Estimates for ideal, clean interfaces

crystal & theory & interfacial work of separation [J/m^2] \\
\hline
rhombohedral MoS$_2$(0001)/RbLuO$_2$(10$\bar{1}$4) interface & estimated r²SCAN+rVV10 & 0.46 \\